# A fitted model's guesses for known or invented materials

compound & symmetry & method & optical anisotropy Δn in the long-wavelength limit \\
\hline
triclinic Ge$_{22}$H$_{28}$I$_2$N$_4$O$_2$MoSe$_2$ & P$\bar{1}$, triclinic & ML-r2SCAN+rVV10 shifted to the HSE06 gap & 0.199 \\
Na3Ca4(PS4)3(TeS3) & P63 & ML-r2SCAN shifted to the HSE06 gap & 0.038 \\
monoclinic CaHfCu$_5$O$_6$ (calcium hafnium copper oxide) & P2/m, monoclinic & ML-r2SCAN shifted to the HSE06 gap & 0.270 \\
trigonal MoCl$_6$ (molybdenum chloride) & P$\bar{3}$m1, trigonal & ML-r2SCAN+rVV10 shifted to the HSE06 gap & 0.100 \\